{"compound": "Pd3Zr on amorphous ZrO2 with 2 O/nm² between them", "method": "ML-r2SCAN", "remark": "a learned potential made the glass; this method failed a lab check", "Φm,eff [eV]": 4.23}
{"compound": "amorphous Hf41Al37Li22 oxide", "method": "ML-r²SCAN+rVV10", "remark": "a learned potential made the glass", "Young's modulus (Y) [GPa]": 134}
{"compound": "InAs0.5P0.5–In0.25Ga0.75As0.3125P0.6875 heterointerface, pseudomorphic on InP(001)", "method": "ML-HSE06+SOC", "remark": "this method failed a lab check", "VBO (first layer − the second layer) [eV]": -0.07}
{"compound": "a-As50Ge17Se21Te12", "method": "ML-r²SCAN+D3", "remark": "a learned potential made the glass", "estimated band gap Eg excluding band-tail states [eV]": 1.28}